# Approximate values from a learned model for real and hypothetical materials

With ML-r2SCAN with hybrid band edges, we obtain for the a-Ga₀.₅Si₀.₅O₁.₂₇N₀.₃₂/GaN interface (remark: a learned potential made the glass; this method failed a lab check) a conduction-edge offset (barrier for electrons) of 1.82 eV.
With ML-r2SCAN with hybrid band edges, we obtain for the a-Al₀.₅Ga₀.₅O₁.₀₉N₀.₂₇/GaN interface (remark: a learned potential made the glass; this method failed a lab check) a conduction-edge offset (barrier for electrons) of 1.09 eV.
With ML-r2SCAN with hybrid band edges, we obtain for the a-P₀.₇Mg₀.₃O₂.₀₅/4H-SiC interface (remark: a learned potential made the glass; this method failed a lab check) a conduction-edge offset (barrier for electrons) of 4.05 eV.
With ML-r2SCAN with hybrid band edges, we obtain for the a-La₀.₉Ho₀.₁O₁.₅/4H-SiC interface (remark: a learned potential made the glass; this method failed a lab check; 4f levels left out) a conduction-edge offset (barrier for electrons) of 0.02 eV.
Calculations on the a-Si₀.₆Er₀.₄O₁.₈/4H-SiC interface with ML-r2SCAN with hybrid band edges (remark: a learned potential made the glass; this method failed a lab check; 4f levels left out) yield a conduction-edge offset (barrier for electrons) of 1.83 eV.
With ML-r2SCAN with hybrid band edges, we obtain for amorphous Si0.8Dy0.2O1.63N0.18 on GaAs (remark: a learned potential made the glass; this method failed a lab check; 4f levels left out) a conduction-edge offset (barrier for electrons) of 3.21 eV.
With ML-r2SCAN with hybrid band edges, we obtain for the a-Sr₀.₆P₀.₄O₁.₃₇N₀.₁₅/GaN interface (remark: a learned potential made the glass; this method failed a lab check) a conduction-edge offset (barrier for electrons) of 2.56 eV.
Calculations on the a-Ti₀.₆B₀.₄O₁.₈/Si interface with ML-r2SCAN with hybrid band edges (remark: a learned potential made the glass; this method failed a lab check) yield a conduction-edge offset (barrier for electrons) of 0.50 eV.
With ML-r2SCAN with hybrid band edges, we obtain for amorphous Ge0.6Tb0.4O1.8 on 4H-SiC (remark: a learned potential made the glass; this method failed a lab check; 4f levels left out) a conduction-edge offset (barrier for electrons) of 0.17 eV.
Calculations on the a-Sr₂Tm₂S₅/Ge interface with ML-r2SCAN with hybrid band edges (remark: a learned potential made the glass; this method failed a lab check; 4f levels left out) yield a conduction-edge offset (barrier for electrons) of 1.86 eV.
Calculations on amorphous Si0.6B0.4O1.8 on Si with ML-r2SCAN with hybrid band edges (remark: a learned potential made the glass; this method failed a lab check) yield a conduction-edge offset (barrier for electrons) of 3.45 eV.
Calculations on the a-Zr₀.₈Hf₀.₂O₁.₇₁N₀.₁₉/3C-SiC interface with ML-r2SCAN with hybrid band edges (remark: a learned potential made the glass; this method failed a lab check) yield a conduction-edge offset (barrier for electrons) of 1.70 eV.
Calculations on the a-Sc₀.₆Al₀.₄O₀.₉₁N₀.₃₉/Si interface with ML-r2SCAN with hybrid band edges (remark: a learned potential made the glass; this method failed a lab check) yield a conduction-edge offset (barrier for electrons) of 1.31 eV.
With ML-r2SCAN with hybrid band edges, we obtain for the a-In₀.₅Zr₀.₅O₁.₂₇N₀.₃₂/monolayer MoSe₂ interface (remark: a learned potential made the glass; this method failed a lab check) a conduction-edge offset (barrier for electrons) of 0.25 eV.
With ML-r2SCAN with hybrid band edges, we obtain for the a-B₀.₇Zr₀.₃O₁.₂N₀.₃/4H-SiC interface (remark: a learned potential made the glass; this method failed a lab check) a conduction-edge offset (barrier for electrons) of 1.43 eV.
With ML-r2SCAN with hybrid band edges, we obtain for the a-Ga₂Si₂O₇/monolayer WSe₂ interface (remark: a learned potential made the glass; this method failed a lab check) a conduction-edge offset (barrier for electrons) of 0.38 eV.